Machine-learning estimates, not calculations

crystal & space group & case & theory & result \\
\hline
2H-WS2 & P63/mmc & C on W's site next to Si on S's site & ML-estimated DFT-HSE06 & pair binding energy (C_W^- + Si_S^- → (C_W–Si_S)^2-, energy cost of separating the pair) 0.95 eV \\
α-aluminium oxide & R-3c, #167 & lithium atom occupying an aluminum lattice site complexed with a lanthanum atom occupying an aluminum lattice site (Li_Al–La_Al) & ML-predicted DFT-HSE06 & pair binding energy (neutral defects, energy cost of separating the pair) 1.46 eV \\
h-BN & P63/mmc & Li on B's site next to interstitial Be & ML-DFT-HSE06 & pair binding energy (E_F at the VBM, energy cost of separating the pair) 2.18 eV \\
2H-aluminium nitride & - & missing aluminum atom complexed with a missing aluminum atom (V_Al–V_Al) & ML-predicted DFT-HSE06 & pair binding energy (V_Al^0 + V_Al^0 → (V_Al–V_Al)^0, energy cost of separating the pair) 0.84 eV \\
beta-gallia & C2/m, #12 & vanadium interstitial complexed with a magnesium atom occupying a gallium lattice site & estimated DFT-HSE06 & pair binding energy (Mg_Ga^- + vanadium_i^3+ → (Mg_Ga–vanadium_i)^2+, energy cost of separating the pair) 1.59 eV \\
indium gallium zinc oxide (InGaZnO4) & P2/m, #10 & silicon atom occupying an indium lattice site complexed with a lithium atom occupying an indium lattice site (Si_In–Li_In), ordered alloy & ML-predicted DFT-HSE06 & pair binding energy (Li_In^2- + Si_In^+ → (Li_In–Si_In)^-, energy cost of separating the pair) 0.92 eV \\
3C-carborundum & F-43m, #216 & vanadium atom occupying a silicon lattice site complexed with a rhenium atom occupying a carbon lattice site & surrogate DFT-HSE06 & pair binding energy (E_F at the VBM, energy cost of separating the pair) -0.04 eV \\
wurtzite GaN & P63mc & Fe on Ga's site next to Y on Ga's site & surrogate DFT-HSE06 & pair binding energy (E_F at the VBM, energy cost of separating the pair) 0.13 eV \\
bixbyite indium sesquioxide & Ia-3, #206 & carbon atom occupying an indium lattice site complexed with a beryllium atom occupying an indium lattice site (C_In–Be_In) & ML-estimated DFT-HSE06 & pair binding energy (E_F at midgap, energy cost of separating the pair) 0.89 eV \\
alpha-germanium & - & oxygen interstitial complexed with substitutional zinc (O_i–Zn_Ge) & ML-predicted DFT-HSE06 & pair binding energy (E_F at the VBM, energy cost of separating the pair) 0.21 eV \\
wurtzite BeO & P63mc & Cl on O's site next to a vacancy of Be & ML-DFT-HSE06 & pair binding energy (Cl_O^+ + V_Be^0 → (Cl_O–V_Be)^+, energy cost of separating the pair) 3.31 eV \\
rutile GeO2 & P42/mnm & C on O's site next to N on O's site & ML-estimated DFT-HSE06 & pair binding energy (C_O^+ + N_O^0 → (C_O–N_O)^+, energy cost of separating the pair) 2.55 eV \\
β-Si3N4 & P63/m & Al on Si's site next to interstitial Mn & ML-DFT-HSE06 & pair binding energy (neutral defects, energy cost of separating the pair) 3.37 eV \\
carbon (C) & Fd-3m, #227 & nitrogen interstitial complexed with substitutional strontium (N_i–Sr_C) & ML-estimated DFT-HSE06 & pair binding energy (Sr_C^0 + N_i^0 → (Sr_C–N_i)^0, energy cost of separating the pair) 3.71 eV \\
zinc-blende SiGe & F-43m & As on Si's site next to interstitial Fe, an ordered alloy & estimated DFT-HSE06 & pair binding energy (E_F at midgap, energy cost of separating the pair) 0.03 eV \\
alpha-quartz SiO2 & P3221 & C on O's site next to Fe on Si's site & ML-estimated DFT-HSE06 & pair binding energy (neutral defects, energy cost of separating the pair) 2.6 eV \\
zinc-blende CdTe & F-43m & B on Cd's site next to interstitial Cd & ML-predicted DFT-HSE06 & pair binding energy (B_Cd^+ + Cd_i^2+ → (B_Cd–Cd_i)^3+, energy cost of separating the pair) -0.32 eV \\
zinc-blende GaP & F-43m & Al on Ga's site next to Se on P's site & estimated DFT-HSE06 & pair binding energy (E_F at midgap, energy cost of separating the pair) 0.02 eV \\
zinc-blende ZnTe & - & chromium interstitial complexed with a fluorine atom occupying a tellurium lattice site (Cr_i–F_Te) & estimated DFT-HSE06 & pair binding energy (E_F at midgap, energy cost of separating the pair) 0.52 eV \\
rutile TiO2 & P42/mnm & P on O's site next to Sn on Ti's site & estimated DFT-HSE06 & pair binding energy (E_F at midgap, energy cost of separating the pair) 0.16 eV \\
cubic yttrium(III) oxide & Ia-3, #206 & calcium atom occupying an yttrium lattice site complexed with an arsenic atom occupying an oxygen lattice site (Ca_Y–As_O) & estimated DFT-HSE06 & pair binding energy (As_O^2+ + Ca_Y^- → (As_O–Ca_Y)^+, energy cost of separating the pair) 1.21 eV \\
zinc-blende ZnSe & F-43m & Ca on Zn's site next to Cl on Se's site & estimated DFT-HSE06 & pair binding energy (neutral defects, energy cost of separating the pair) 0.3 eV \\
rock-salt magnesium monoxide & - & missing oxygen atom complexed with a niobium atom occupying a magnesium lattice site (V_O–Nb_Mg) & ML-predicted DFT-HSE06 & pair binding energy (Nb_Mg^3+ + V_O^2+ → (Nb_Mg–V_O)^5+, energy cost of separating the pair) -2.58 eV \\
monoclinic hafnium dioxide & P2_1/c, #14 & copper interstitial complexed with a titanium atom occupying a hafnium lattice site (Cu_i–Ti_Hf) & ML-predicted DFT-HSE06 & pair binding energy (Fermi level at the host's own trapped hole's level, energy cost of separating the pair) 0.32 eV \\